Machine-learning estimates, not calculations

When Fm-3m MgO(100) on Fm-3m SrTe(100) is calculated with surrogate r2SCAN+rVV10, the ideal work of separation (W_sep) is 0.39 J/m^2.

We ran surrogate r2SCAN+rVV10 on the hexagonal YGa2(10-11)/β-WP2(111) interface and found that its ideal work of separation (W_sep) is 2.34 J/m^2.

When the trigonal SrGeTeO6(11-22)/cubic GaSb(111)B interface is calculated with surrogate r2SCAN+rVV10, the ideal work of separation (W_sep) is 1.29 J/m^2.

We ran surrogate r2SCAN+rVV10 on Pm-3m VTc(110) on Cmcm CrB(010) and found that its ideal work of separation (W_sep) is 5.73 J/m^2.